Learned estimates of DFT results for possibly hypothetical materials (not calculations).

ML-r²SCAN+rVV10 run on BiSc4Te3 (Cmmm) (remark: without LO-TO splitting) finished: highest optical phonon frequency at Γ = 224 1/cm
ML-r²SCAN run on Mo2AlSi3 (P3112, trigonal) (remark: without LO-TO splitting) finished: highest optical phonon frequency at Γ = 445 1/cm
ML-r²SCAN+rVV10 run on K3Sc2TiTe6 (C2/m, monoclinic) (remark: without LO-TO splitting) finished: highest optical phonon frequency at Γ = 231 1/cm
ML-r²SCAN run on BaSrCaP2 (Cmc21) (remark: without LO-TO splitting) finished: highest optical phonon frequency at Γ = 289 1/cm
ML-r²SCAN+U run on Rb2Li3FeO4 (Pnnm, orthorhombic) (remark: without LO-TO splitting) finished: highest optical phonon frequency at Γ = 698 1/cm
ML-r²SCAN run on K2Eu(CO3)2 (P2/m, monoclinic) (remark: without LO-TO splitting) finished: highest optical phonon frequency at Γ = 1496 1/cm
ML-r²SCAN+U run on SmCrTeO6 (P-31c, trigonal) (remark: without LO-TO splitting) finished: highest optical phonon frequency at Γ = 745 1/cm
ML-r²SCAN run on Sr3Bi2B2O9 (Cmce, orthorhombic) (remark: without LO-TO splitting) finished: highest optical phonon frequency at Γ = 1299 1/cm
ML-r²SCANh run on Sr9Ca4Ti16Hg3O48 (P2221) (remark: without LO-TO splitting) finished: highest optical phonon frequency at Γ = 860 1/cm
ML-r²SCAN+rVV10 run on Ti(BrO3)4 (P-1, triclinic) (remark: without LO-TO splitting) finished: highest optical phonon frequency at Γ = 971 1/cm
ML-r²SCAN run on Ba2BiScO6 (Fm-3m, cubic) (remark: without LO-TO splitting) finished: highest optical phonon frequency at Γ = 708 1/cm
ML-r²SCAN+rVV10 run on Na3BSb2 (C2/c, monoclinic) (remark: without LO-TO splitting) finished: highest optical phonon frequency at Γ = 902 1/cm
ML-r²SCAN run on NiAc2ZrN4 (P31, trigonal) (remark: without LO-TO splitting) finished: highest optical phonon frequency at Γ = 694 1/cm
ML-r²SCAN run on HgRh2O4 (Pca21, orthorhombic) (remark: without LO-TO splitting) finished: highest optical phonon frequency at Γ = 637 1/cm
ML-r²SCAN run on InPd3Ge (P4/nmm, tetragonal) (remark: without LO-TO splitting) finished: highest optical phonon frequency at Γ = 245 1/cm
ML-r²SCAN run on AsS2 (P21/c, monoclinic) (remark: without LO-TO splitting) finished: highest optical phonon frequency at Γ = 472 1/cm
ML-r²SCAN run on Be3VN3 (P-6m2, hexagonal) (remark: without LO-TO splitting) finished: highest optical phonon frequency at Γ = 943 1/cm
ML-r²SCAN run on Sc4Ti7Ge6 (Im-3m, cubic) (remark: without LO-TO splitting) finished: highest optical phonon frequency at Γ = 300 1/cm
ML-r²SCAN run on Cd4ZnSe5 (Cmc21, orthorhombic) (remark: without LO-TO splitting) finished: highest optical phonon frequency at Γ = 220 1/cm
ML-r²SCAN+rVV10 run on Cd7HgTe8 (Pmn21, orthorhombic) (remark: without LO-TO splitting) finished: highest optical phonon frequency at Γ = 159 1/cm
ML-HSE run on Sr3Cd2O2N2 (R-3m, rhombohedral) (remark: without LO-TO splitting) finished: highest optical phonon frequency at Γ = 564 1/cm
ML-r²SCAN run on Ba2ScO3Br (P4/nmm, tetragonal) (remark: without LO-TO splitting) finished: highest optical phonon frequency at Γ = 595 1/cm
ML-r²SCAN run on MgZnScAlS5 (C2/m, monoclinic) (remark: without LO-TO splitting) finished: highest optical phonon frequency at Γ = 445 1/cm
ML-r²SCAN+U+rVV10 run on MnFe3Nb8O24 (P21/m, monoclinic) (remark: without LO-TO splitting) finished: highest optical phonon frequency at Γ = 887 1/cm